Task: estimate the ML-HSE06 on a learned potential's paths result for magnesium vacancy (V_Mg) diffusion in ordered Mg0.5Cd0.5Te in Pmc2_1 (ion charge: 2, path: the easiest).
Answer: migration energy barrier 0.81 eV

Q: What does ML-HSE06 on a learned potential's paths give for calcium vacancy (V_Ca) diffusion in orthorhombic calcium metatantalate (ion charge: 2, path: the easiest)?
A: The migration energy barrier is 3.18 eV.

Q: What does ML-r²SCAN on a learned potential's paths give for Ru migration by the vacancy mechanism in Ta2V7FeRu10 in P-4m2 (path: the easiest)?
A: The migration energy barrier is 2.15 eV.

Q: What does ML-HSE06 on a learned potential's paths give for iron vacancy (V_Fe) diffusion in FeGa2Se4 in P-42m (ion charge: 2, path: the easiest)?
A: The migration energy barrier is 1.06 eV.

Task: estimate the ML-r²SCAN+rVV10 on a learned potential's paths result for Se_i migration in MgSe (magnesium selenide) in Fm-3m (path: the easiest).
Answer: migration energy barrier 0.17 eV

Task: estimate the ML-HSE06 on a learned potential's paths result for Cr migration by the interstitial mechanism in ScCrS3 in P6322 (charge: 2, path: the easiest).
Answer: migration energy barrier 1.33 eV

Q: What does ML-HSE06 on a learned potential's paths give for scandium vacancy (V_Sc) diffusion in Sc4C3 in I-43d (ion charge: 3, path: the easiest)?
A: The migration energy barrier is 0.90 eV.

Task: estimate the ML-r²SCAN+rVV10 on a learned potential's paths result for strontium vacancy (V_Sr) diffusion in SrBi2O4 in C2/m (ion charge: 2, path: the easiest).
Answer: migration energy barrier 0.82 eV

Q: What does ML-r²SCAN on a learned potential's paths give for Na_i migration in Na3TaO4 (sodium orthotantalate) in C2/c (ion charge: 1, path: the easiest)?
A: The migration energy barrier is 0.26 eV.

Q: What does ML-r²SCAN on a learned potential's paths give for carbon vacancy (V_C) diffusion in Th6PtC4 in C2/m (path: the easiest)?
A: The migration energy barrier is 2.18 eV.

Q: What does ML-HSE06 on a learned potential's paths give for oxygen vacancy (V_O) diffusion in Rb4OsO4 in C2/m (ion charge: -2, path: the easiest)?
A: The migration energy barrier is 0.96 eV.

Q: What does ML-r²SCAN+rVV10 on a learned potential's paths give for antimony vacancy (V_Sb) diffusion in Si3In2Sb6 in R-3m (path: the easiest)?
A: The migration energy barrier is 0.79 eV.

Task: estimate the ML-HSE06 on a learned potential's paths result for platinum vacancy (V_Pt) diffusion in PtTi5O12 in P2_12_12 (ion charge: 2, path: the easiest).
Answer: migration energy barrier 2.57 eV

Task: estimate the ML-r²SCAN+rVV10 on a learned potential's paths result for sulfur vacancy (V_S) diffusion in RbErS2 in P6_3/mmc (ion charge: -2, path: the easiest).
Answer: migration energy barrier 1.38 eV

Task: estimate the ML-r²SCAN on a learned potential's paths result for platinum vacancy (V_Pt) diffusion in In3Ni6Sn2Pt9 in P3m1 (path: the easiest).
Answer: migration energy barrier 1.37 eV

Q: What does ML-r²SCAN on a learned potential's paths give for Ge migration by the vacancy mechanism in BaAlGe in P63/mmc (path: the easiest)?
A: The migration energy barrier is 1.67 eV.